compound  space group  theory  static permittivity
rhombohedral BaFeLi3N3  R-3  ML-r²SCAN  17.5
tetragonal AgAlGeS4  I-4  ML-r2SCAN and r2SCAN+rVV10  7.8
orthorhombic CsF3OV  Pbam  ML-r2SCAN+U and HSE06  6.49
monoclinic BaIr2O14Si4Sr2  C2  ML-r2SCAN+U and HSE06  8.5